Estimated by a model fitted to DFT

{"compound": "cubic lithium chloride (100) grown on rhombohedral Bi2GeTe4(0001)", "method": "ML-r2SCAN+rVV10", "ideal work of separation (W_sep) [J/m²]": 0.2}